Approximate values: calculated results with some random noise added.

The approximate HSE06 with spin–orbit coupling prediction for the E$_{seg}$ (bulk → site) of As substituting for Ge in plane 3 (site 2, 3 Ge and 1 Si neighbors) at the a-Ni$_{0.50}$(Si,Ge)0.50/Si$_{0.5}$Ge$_{0.5}$ interface, sample 3 is about -1.13 eV.
For reference, the approximate hybrid DFT (HSE06) energy of the highest-lying transition state in which the impurity atom moves for Y migration by the vacancy mechanism in InP (F-43m, zinc-blende, on In's site, paired with a vacancy of In, charge -3) is 0.38 eV.
Using approximate DFT (r2SCAN), we find that the E$_{mig}$ for 3D diffusion for migration of the Ti$_{\mathrm{B}}$–Vac$_{\mathrm{B}}$ pair in zinc-blende boron nitride (F$\bar{4}$3m, q = -2) is about 5.0 eV.
For migration of the Al$_{\mathrm{Au}}$–Vac$_{\mathrm{Au}}$ pair in fcc gold (Fm$\bar{3}$m), approximate DFT (r2SCAN) gives the monovacancy formation energy as about 0.28 eV.
Based on approximate DFT (r2SCAN), the (0/-) charge transition level above the VBM for the La-Na pair (LaCa–NaCa) in fluorite calcium difluoride is estimated at about 8.0 eV.
The approximate HSE06 with spin–orbit coupling number for the conduction band discontinuity ΔE$_c$ (positive if higher in the second layer) of the junction between GaAs$_{0.9375}$P$_{0.0625}$ and AlAs$_{0.125}$P$_{0.875}$, strained to GaP$_{0.8125}$Sb$_{0.1875}$ (001) is about -0.66 eV.
In the approximate DFT (r2SCAN) description of S incorporated on the P sublattice at the In$_{0.5}$Al$_{0.5}$P-on-In$_{0.5}$Ga$_{0.5}$P(001) interface (1.55×10¹⁴ per cm²), the energy of the P-site substitutional defect in the first atomic layer on the In$_{0.5}$Ga$_{0.5}$P side, relative to the primary interface site is -0.02 eV.
Result for the junction between In$_{0.1875}$Ga$_{0.8125}$N and In$_{0.1875}$Al$_{0.8125}$N, strained to GaN (0001) (remark: this method failed a lab check: barrier for holes), approximate HSE06 with spin–orbit coupling level, valence band discontinuity ΔE$_v$ (positive if higher in the first layer): 0.74 eV.
For a system consisting of the B-Ga pair (BGa–GaAs) in zinc-blende gallium monoarsenide (F$\bar{4}$3m) (remark: B_Ga–Ga_As can rearrange into a lower defect), the approximate hybrid DFT (HSE06) (0/-) charge transition level below the CBM is about 1.8 eV.
Density functional theory with approximate DFT (r2SCAN) puts the E$_{rel}$ (lowest found at r = 4.7 Å, q = 0, zero at the nearest pair) for the Ga-N pair (GaMg–NO) in rock-salt magnesium monoxide at 0.91 eV.
The ΔE$_{seg}$ (GaAs bulk → interface) obtained with approximate DFT (r2SCAN) for Te in place of As at the interface of Al0.25Ga0.75As on GaAs(001) (1.56×10¹⁴ per cm²) is 0.0 eV.
